Estimates, from a fitted model

# ML-estimated mean atomic volume [Å^3]; ML-estimated thermal conductivity [W/(m K)]; ML-estimated formation energy [eV/at.]
FK<sub>2</sub> = 32.4 56 -1.9
Mn0.88Ru0.12Ge (P213) = 14.03 3.48 -0.20
AsOBr3 = 28.3 0.89 -0.61
Ca<sub>3</sub>Ga<sub>2</sub>As<sub>4</sub> (calcium gallium arsenide) = 24.0 2.01 -0.9
BaY2PdS5 = 22.7 1.56 -2.0
Ho4Al2CdS10 = 21.3 1.17 -1.9
H<sub>7</sub>PdC<sub>5</sub>S<sub>2</sub>NF<sub>3</sub> = 11.66 1.64 -0.42
BrCl<sub>5</sub> = 28.7 0.97 -0.14